These calculated values have been blurred a little, so none is exact

compound	symmetry	case	functional	remark	result
c-BN	-	v_N	approximate hybrid DFT (HSE06)	v_N can rearrange into a lower defect	Ec − ε(2+/+) 4.98 eV
Si2N2O	Cmc21	B on Si's site next to C on N's site	approximate hybrid DFT (HSE06)	B_Si–C_N(+2) has rearranged away from the named sites; the host may rearrange around B_Si–C_N(+2); B_Si–C_N can rearrange into a lower defect	Ec − ε(2+/0) 5.52 eV
4H-SiC	P63mc, no. 186	B-for-C substitution adjacent to a vanadium-for-Si substitution	approximate hybrid DFT (HSE06)	-	Ec − ε(-/2-) -0.19 eV
HfZrO4	Pc	La on Zr's site next to Mg on Hf's site, an ordered alloy	approximate hybrid DFT (HSE06)	the host may rearrange around La_Zr–Mg_Hf(+2); the host may rearrange around La_Zr–Mg_Hf(+1)	Ec − ε(2+/+) 4.73 eV
α-Al2O3	R-3c, no. 167	nearest-neighbor Ga_Al–La_Al pair	approximate hybrid DFT (HSE06)	-	donor ionization energy (+/0) 7.41 eV
zinc-blende ZnSe	-	nearest-neighbor Cl_Se–H_i pair	approximate hybrid DFT (HSE06)	Cl_Se–H_i(+2) is lower with its parts further apart	Ec − ε(2+/0) 0.89 eV
monoclinic HfO2	P21/c	interstitial Cu	approximate hybrid DFT (HSE06)	-	Ec − ε(2+/+) 3.58 eV
zinc-blende GaP	-	nearest-neighbor N_P–S_P pair	approximate hybrid DFT (HSE06)	the host may rearrange around N_P–S_P(-1)	Ec − ε(+/-) -0.04 eV
wurtzite GaN	-	nearest-neighbor Ca_Ga–Mg_Ga pair	approximate hybrid DFT (HSE06)	-	Ec − ε(-/2-) 2.19 eV
cubic Y2O3	-	nearest-neighbor Ca_Y–H_i pair	approximate hybrid DFT (HSE06)	-	donor ionization energy (+/0) 5.48 eV
zircon (ZrSiO4)	-	nearest-neighbor F_O–La_Zr pair	approximate hybrid DFT (HSE06)	F_O–La_Zr(-2) has rearranged away from the named sites; the host may rearrange around F_O–La_Zr(-2)	Ec − ε(0/2-) 0.3 eV
Cu2O	Pn-3m, no. 224	nearest-neighbor Cl_O–Mg_Cu pair	approximate hybrid DFT (HSE06)	Cl_O–Mg_Cu(0) can rearrange into a lower defect; Cl_O–Mg_Cu can rearrange into a lower defect	Ec − ε(0/-) -0.11 eV
w-AlN	-	nearest-neighbor Ga_Al–Y_Al pair	approximate hybrid DFT (HSE06)	at or just beyond a band edge in HSE06	Ec − ε(0/-) 0.31 eV
A-type La2O3	-	nearest-neighbor Y_La–v_La pair	approximate hybrid DFT (HSE06)	the host may rearrange around Y_La–v_La(0); the host may rearrange around Y_La–v_La(-1)	Ec − ε(0/-) 3.6 eV